# Estimates from a network trained on simulations for materials that may not exist (not simulated directly)

ML-HSE06+SOC run on MgTe0.0625S0.9375/Al0.6875In0.3125P heterojunction on a (001) Al0.75Ga0.25P substrate (remark: this method failed a lab check) finished: conduction band lineup (second layer measured from the first layer) = -0.34 eV
ML-HSE06+SOC run on In0.3125Ga0.6875As/Al0.5625Ga0.4375As0.9375Sb0.0625 on AlP0.625Sb0.375(001) (remark: this method failed a lab check) finished: conduction band lineup (second layer measured from the first layer) = 0.70 eV
ML-HSE06+SOC run on Hg0.25Cd0.75Se0.0625Te0.9375/Mg0.125Cd0.875Te heterojunction on a (001) MgSe substrate (remark: this method failed a lab check) finished: conduction band lineup (second layer measured from the first layer) = 0.44 eV
ML-HSE06+SOC run on GaSb/In0.25Al0.75As0.5625Sb0.4375 heterojunction on a (110) AlAs substrate (remark: this method failed a lab check) finished: conduction band lineup (second layer measured from the first layer) = -0.02 eV
ML-HSE06+SOC run on Ge0.96875Si0.03125/Mg0.1875Zn0.8125Se heterojunction on a (001) Zn0.75Cd0.25Se substrate (remark: this method failed a lab check) finished: conduction band lineup (second layer measured from the first layer) = 0.24 eV
ML-HSE06+SOC run on Ga0.75In0.25P/In0.125Ga0.875As0.875Sb0.125 heterojunction on a (001) GaAs substrate (remark: this method failed a lab check) finished: conduction band lineup (second layer measured from the first layer) = -0.39 eV
ML-HSE06+SOC run on In0.75Al0.25As0.3125P0.125Sb0.5625/Hg0.3125Mg0.6875Se0.1875Te0.8125 on Hg0.625Zn0.375Te(110) (remark: this method failed a lab check) finished: conduction band lineup (second layer measured from the first layer) = 0.51 eV
ML-HSE06+SOC run on Mg0.3125Cd0.6875Te/Hg0.375Cd0.625S0.3125Te0.6875 heterojunction on a (001) CdTe substrate (remark: this method failed a lab check) finished: conduction band lineup (second layer measured from the first layer) = -0.99 eV
ML-HSE06+SOC run on In0.4375Al0.5625As0.4375P0.5625/GaAs heterojunction on a (110) AlAs substrate (remark: this method failed a lab check) finished: conduction band lineup (second layer measured from the first layer) = -0.14 eV
ML-HSE06+SOC run on Ge0.59375Si0.40625/Ge0.9375Si0.0625 heterojunction on a (110) Ge substrate (remark: this method failed a lab check) finished: conduction band lineup (second layer measured from the first layer) = 0.07 eV
ML-HSE06+SOC run on Ge/Cd0.0625Zn0.9375Se heterojunction on a (110) Ge substrate (remark: this method failed a lab check) finished: conduction band lineup (second layer measured from the first layer) = 0.01 eV
ML-HSE06+SOC run on Ga0.5625In0.4375P/Al0.875Ga0.125As0.875P0.125 heterojunction on a (110) GaAs substrate (remark: this method failed a lab check) finished: conduction band lineup (second layer measured from the first layer) = -0.04 eV